Formula & Symmetry & Functional & Bulk modulus B$_{0}$ [GPa] \\
\hline
Sr$_{2}$PdPtGe$_{4}$ & P4mm & ML-r2SCAN & 77 \\
GdTl$_{2}$Sn$_{4}$Sb$_{4}$ & I-42d & ML-r2SCAN & 38.6 \\
Sr$_{2}$Mg$_{12}$Al$_{7}$ & P-3 & ML-r2SCAN & 44.3 \\
NaLiAl$_{2}$Te$_{4}$ & P31m & ML-r2SCAN & 29.1 \\
LaMg$_{5}$Zn$_{2}$ & Immm & ML-r2SCAN & 46.0 \\
Zn$_{23}$GaPd$_{3}$Au$_{12}$ & P312 & ML-r2SCAN & 116 \\
Rh3RuSn4 & R32 & ML-r2SCAN & 157 \\
Ba$_{2}$MgGe$_{2}$O$_{7}$ & P-42$_{1}$m & ML-r2SCAN & 81 \\
Fr4Hf3ReI12Cl4 & R3 & ML-r2SCAN+rVV10 & 12.9 \\
Gd$_{3}$Sc$_{3}$TaNbO$_{14}$ & Pna2$_{1}$ & ML-r2SCAN+rVV10 & 175 \\
La$_{3}$Y$_{3}$Hf$_{3}$Sc$_{3}$Zn$_{4}$ & I4/mmm & ML-r2SCAN & 56 \\
CuAl5Te8 & C2 & ML-r2SCAN & 36.4 \\
Sb$_{2}$InTe$_{4}$ & R-3m & ML-LDA & 43.2 \\
Eu$_{3}$ErInCu$_{3}$ & P-6 & ML-r2SCAN & 42.9 \\
Cs$_{2}$LiSbTe$_{2}$S$_{2}$ & P1 & ML-r2SCAN & 12.1 \\
ReTi23Si8 & P4/mmm & ML-r2SCAN & 140 \\